Estimates, from a fitted model

# ML-estimated bandgap [electron-volts]; ML-estimated volume per atom [Å³]; ML-estimated enthalpy of formation from the elements [eV/atom]; ML-estimated θ_D [K]; ML-estimated highest Raman-active frequency [cm⁻¹]
Na2TcI6 (P21/c) = 1.39 36.8 -0.75 116 221
ZnSn0.8Cu2Ge0.2S4 = 1.58 19.76 -0.59 316 367
GaP0.86Sb0.14 (F-43m) = 1.86 21.3 -0.45 401 375
NiHf2(SN)2 = 1.10 14.71 -1.43 323 645
Ga2.4Te5CuIn0.6 = 1.08 29.5 -0.40 207 223
Cu2Se0.94S0.06 = 1.36 16.46 -0.20 185 268
Ho6Ni4S13 = 0.88 19.09 -1.64 289 355
Ce3Hg0.03Mg0.47SnS7 = 1.98 23.8 -1.90 269 369
Rb2HfCl4O0.02Br1.98 = 4.35 30.8 -2.17 148 327
HgZn2S3 = 2.14 21.3 -0.72 251 350
CdAgBiGeS4 = 1.71 23.6 -0.43 203 366
La20Mo12H4O63 = 2.75 13.83 -2.97 352 1288
Ba3P2Se8 = 2.26 29.2 -1.31 190 455
FeSiN2 = 2.00 10.37 -0.78 692 952
B2Se2.7S0.3 = 2.28 21.8 -0.23 201 1042
BeSe0.1S0.9 = 4.18 14.65 -1.20 642 635
EuCo0.6Zn0.4GeS4 = 2.08 22.4 -1.17 267 433
Cu2Cd0.66Mg0.34SnS4 = 1.40 21.0 -0.59 278 381
LiLaHfS4 (Ama2) = 2.36 22.1 -2.01 275 412
ZnSi0.3Ge0.7P2 = 1.95 19.73 -0.32 433 472
Tl0.2Na0.8SnI3 (Pnma) = 1.83 38.6 -0.79 121 145
Pt0.5Mn0.5Cl2 = 2.59 23.5 -1.04 171 346
K2RbNaZn4Sb4 = 0.79 29.4 -0.44 194 216
Cu2ZnSnS0.5Se3.5 = 1.08 22.6 -0.49 253 306
NaFe(TeO4)2 = 2.39 12.18 -1.40 429 833
Li2CdSnTe4 = 1.13 31.8 -0.61 169 329
Al2V4O13 = 2.82 13.65 -2.62 476 1045
NbPH12Cl6O8 = 3.70 13.72 -1.24 247 3135
AgCd2GaSe4 = 1.44 26.2 -0.60 190 241
CsSrAsS4 = 2.87 29.1 -1.19 184 452
Na0.6Rb0.4SbTe2 = 0.60 34.2 -0.52 156 177
K2Ru0.94Ho0.06Br6 (C2/m) = 1.47 31.0 -1.20 131 244